ML-r2SCAN+rVV10 with HSE06 band edges predicts that selenium incorporated on the chlorine sublattice in BiClO (P4/nmm) (remark: further charges may be stable) has a charge-state transition level (0/+1) referenced to the VBM of 1.12 eV. ML-r2SCAN with HSE06 band edges gives chromium incorporated on the gallium sublattice in Ga3InP4 (P-43m) (remark: further charges may be stable) a charge-state transition level (0/+1) referenced to the VBM of 0.39 eV. ML-r2SCAN+rVV10 with HSE06 band edges predicts that an antimony interstitial in Ga3InSb4 (P-43m) (remark: further charges may be stable) has a charge-state transition level (0/+1) referenced to the VBM of 0.40 eV. ML-HSE06 gives oxygen incorporated on the phosphorus sublattice in P3Sr (C2/m) (remark: further charges may be stable) a charge-state transition level (0/+1) referenced to the VBM of 0.27 eV.